Machine-learning estimates for known or invented materials (not calculations)

We ran ML-r²SCAN on CaLaFeTiO₆ (space group P2₁) and found that its electronic dielectric constant is 5.75.
We ran ML-r2SCAN with HSE06 band edges on Sr on La's site in LaInO3 (space group Pnma) (in the growth that favours it most) (remark: further charges may be stable) and found that its midgap formation energy is 0.09 eV.
When the ZnₓCd₁₋ₓS (x = 0.4375)/GaAs₁₋ₓSbₓ (x = 0.6875) interface on a (001) In₀.₉₃₇₅Ga₀.₀₆₂₅P substrate is calculated with ML-HSE06 with spin–orbit coupling (remark: this method failed a lab check), the band offset CBM(GaAs₀.₃₁₂₅Sb₀.₆₈₇₅) − CBM(Zn₀.₄₃₇₅Cd₀.₅₆₂₅S) is 0.33 eV.
When mullite-type Al₈O₅(BO₄)(BO₃)₃ is calculated with ML-r²SCAN, the hole mass is 8.1 m_0.
We ran an ML model of the study of adsorption in HSE06 (starting from r2SCAN's structures) on the (211) surface of Ti5Cu14Au3 (space group Im-3m) and found that its HSE06 ΔE_ads(H) is -0.82 eV.
When monolayer SnO on In(001) is calculated with ML-r2SCAN+rVV10 with HSE06 band edges (remark: this method failed a lab check), the Ec − EF at the interface is 1.67 eV.
We ran ML-r2SCAN+rVV10 on ordered In₀.₅Ga₀.₅Se₀.₅S₀.₅ (space group R3m) and found that its predicted electronic band gap is 1.31 eV.
When Fd-3m LiGa(111) on P63/mmc Ti3Al(0001) is calculated with ML-r2SCAN+rVV10 (remark: this method failed a lab check), the work of separation is 2.12 J/m².